A machine-learned model estimated all of the following values to approximate the stated functional; they are not calculations or measurements. Some random noise has been added.

With ML-estimated r2SCAN, the relaxed interfacial work of separation for the interface between Ti(0001) and WC-ended W2C(110) (ζ-Fe2N structure) containing S at 8.8 atoms per nm² (remark: not checked against measurements) is about 2.7 J/m².
Question: For the Cr_i defect bound to the C2V complex in Ge (remark: all defects neutral), what is the interstitial trapping energy in ML-estimated HSE06? Answer: 4.6 eV.
Question: For rutile-type MgF2(100) coated with Ga(010), with 3/4 ML of Cl at the boundary (remark: this method failed a lab check: a work of adhesion's change between two substrates), what is the relaxed work of separation (impurity left on the energetically preferred surface) in ML-estimated r2SCAN+rVV10? Answer: 0.31 J/m2.
The ML-estimated HSE06 result for the capture energy (drop in energy on adding one neutral interstitial to the neutral cluster) of one Cu atom in an interstitial position attached to a vacancy whose nearest neighbours include three Se in germanium is about 2.0 eV.
We report the ML-estimated HSE06 neutral binding energy (referenced to the two isolated neutral defects, positive if pairing is favoured) for the nearest-neighbour configuration of the C-on-O substitution and a single Be atom replacing Ti in rutile TiO2 as 3.78 eV.
Going by ML-estimated HSE06, the binding energy (drop in energy from two distant neutral defects to one neutral pair) for a complex of an extra Sc atom between lattice sites and Zn at an interstitial site at nearest-neighbour separation in GaP (F-43m) should be 0.8 eV.
Within the ML-estimated r2SCAN+rVV10 approximation, the interfacial work of separation (both surfaces relaxed, impurity retained by the one that binds it more strongly) for the Sb(0001)/Ta-ended ε-Fe2N-type Ta2N(0001) boundary decorated with S at 0.89 monolayer coverage (remark: this method has passed no lab check, and failed one on pairs that react) takes the value 0.8 J/m².
The table lists the ML-estimated HSE06 defect-defect binding energy for the nearest-neighbour configuration of one Br atom in place of a host O atom and substitutional Co on the Sn site in rutile SnO2 (remark: all defects neutral) as 3.3 eV.
Entry for a single In atom replacing Ge in the interfacial region of Sr (fcc)/Ge(001) (remark: an idealized interface): ML-estimated r2SCAN interface segregation energy (lowest-energy interface site minus semiconductor bulk site) = -1.32 eV.
For a single Re atom replacing Hf immediately neighbouring the vanadium-on-Hf substitution in monoclinic HfO2 (remark: all defects neutral), the pair binding energy at the ML-estimated HSE06 level of theory is 4.1 eV.
ML-estimated r2SCAN segregation energy per atom (most stable interface position minus a position inside the semiconductor) for the Cr (bcc)/Ge(001) heterointerface hosting Zn on the Ge sublattice (remark: an idealized interface): about -0.78 eV.
Result for one S atom in an interstitial position where amorphous Sn0.6Zn0.4O1.6 meets Si(001) (remark: an idealized interface; a learned potential made the glass), ML-estimated r2SCAN level, interface segregation energy (referenced to the dopant inside the semiconductor, negative if the best interface site attracts it): about -2.7 eV.
For a film of AgMg(110) on α-MoB-type MoB(112) with 2.6e14 atoms/cm² of B at the interface (remark: this method has passed no lab check, and failed one on pairs that react), the ML-estimated r2SCAN+rVV10 relaxed work of adhesion is 2.5 J/m2.
We report the ML-estimated HSE06 total complex binding energy (summed formation energies of the neutral constituents minus that of the neutral cluster) for a monovacancy with one In and two As substituted in its first shell in Ge (Fd-3m) as about 4.13 eV.
This section concerns Au(001) bonded to Li2SiO3(100) (lithium metasilicate structure) with 1.4e15 atoms/cm² of F in between (remark: this method failed a lab check: a work of adhesion's change between two substrates), whose work of separation (relaxed separated slabs minus the joined interface, per unit area, with the impurity on its preferred side) in ML-estimated r2SCAN+rVV10 is 0.77 J/m2.
If ML-estimated HSE06 is used for the Bi3MgV cluster in germanium, the resulting overall cluster binding energy (all species neutral, positive when more stable than the fully separated parts) is about 5.9 eV.
Density functional theory with ML-estimated r2SCAN puts the best-site segregation energy for TiPdGe on Si(001) with substitutional B at the interface (remark: an idealized interface) at -0.63 eV.
